Surrogate-model predictions

We ran ML-predicted r2SCAN+rVV10 on I41md NbP(001) on Fm-3m Rh2P(100) and found that its work of interfacial separation is 4.8 J/m².

When Fm-3m Ag(111) on P63/mmc TaS2(0001) is calculated with ML-predicted r2SCAN+rVV10, the work of interfacial separation is 1.3 J/m².

We ran ML-predicted r2SCAN+rVV10 on a cubic Al(110)/hexagonal GaS(0001) stack (remark: this method failed a lab check: work of separation) and found that its work of interfacial separation is 0.3 J/m².

When Fddd TiSi2(111) on I4/mmm La2BiO2(101) is calculated with ML-predicted r2SCAN+rVV10, the work of interfacial separation is 1.2 J/m².

We ran ML-predicted r2SCAN+rVV10 on R-3m Cs2O(0001) on Pbcm PbO(100) and found that its work of interfacial separation is 0.3 J/m².

We ran ML-predicted r2SCAN+rVV10 on a cubic CuAu3(100)/orthorhombic Ba2PdF6(100) stack (remark: this method failed a lab check: work of separation) and found that its work of interfacial separation is 0.8 J/m².

When C2/m SrBi2O4(100) on I4/mmm OsAl2(001) is calculated with ML-predicted r2SCAN+rVV10, the work of interfacial separation is 1 J/m².

When a cubic Pb(110)/orthorhombic Ag2GeS3(100) stack is calculated with ML-predicted r2SCAN+rVV10 (remark: this method failed a lab check: work of separation), the work of interfacial separation is 0.5 J/m².

We ran ML-predicted r2SCAN+rVV10 on a hexagonal HfB2(10-11)/tetragonal Bi2O2Te(103) stack (remark: this method failed a lab check: work of separation) and found that its work of interfacial separation is 2 J/m².

When a tetragonal In(101)/hexagonal Ti(10-11) stack is calculated with ML-predicted r2SCAN+rVV10, the work of interfacial separation is 2.9 J/m².

We ran ML-predicted r2SCAN+rVV10 on a monoclinic Ta2Se3(10-1)/cubic Si(111) stack (remark: this method failed a lab check: work of separation) and found that its work of interfacial separation is 1.1 J/m².

When a cubic VTc(110)/orthorhombic TiB(210) stack is calculated with ML-predicted r2SCAN+rVV10, the work of interfacial separation is 4.9 J/m².

We ran ML-predicted r2SCAN+rVV10 on a hexagonal Hf5Si3(10-11)/W(111) [Im-3m] stack and found that its work of interfacial separation is 4.5 J/m².

When a cubic CsPbCl3(100)/orthorhombic AlInN2(100) [wurtzite (11-20)] stack is calculated with ML-predicted r2SCAN+rVV10, the work of interfacial separation is 1.3 J/m².

We ran ML-predicted r2SCAN+rVV10 on I4/mcm Ir3Si(101) on P6/mmm LaZn5(0001) and found that its work of interfacial separation is 4.1 J/m².

We ran ML-predicted r2SCAN+rVV10 on a cubic Cs2PtCl6(110)/hexagonal CdS(11-20) stack and found that its work of interfacial separation is 0.2 J/m².